# Machine-learning estimates for materials that may not exist (not first-principles results)

With ML-r2SCAN with HSE06 band edges, we obtain for SrSi on AlSb(110) (remark: this method failed a lab check) a barrier height Φ<sub>Bn</sub> of 0.8 eV.
Calculations on oxygen vacancy migration in Ba<sub>2</sub>O<sub>6</sub>RhSr (#12) (ion charge: -2, path: the easiest) with ML-r2SCAN on a learned potential's paths yield an activation barrier for hopping of 0.8 eV.
Calculations on O<sub>12</sub>Rh<sub>3</sub>Y<sub>4</sub>Zn (#2) with ML-PBEsol+U yield an ε<sub>s</sub> of 21.
Calculations on AlMoU<sub>2</sub> (#63) with ML-DFT-PBEsol yield a shear elastic modulus of 55 GPa.
With ML-r2SCAN+rVV10, we obtain for the KPrS<sub>2</sub>(0001) [R-3m]/Ru(0001) [P6<sub>3</sub>/mmc] interface (remark: this method failed a lab check) an interfacial work of separation of 0.4 J m⁻².
Calculations on Cu<sub>2</sub>Mg<sub>5</sub>Pt (#55) with ML-DFT (r2SCAN) yield a plasma frequency ω<sub>p</sub> of 6.0 eV.
Calculations on As<sub>2</sub>S<sub>5</sub>Si (#13) with ML-DFT (r2SCAN) yield an ion-clamped dielectric constant (r²SCAN) of 5.3.
Calculations on KTaO3/SrZrO3 on SrTiO3(001) with an ML model of a dielectric-dependent hybrid + spin-orbit coupling (remark: this method failed a lab check) yield a CBM of the second layer relative to the first layer of 1.9 eV.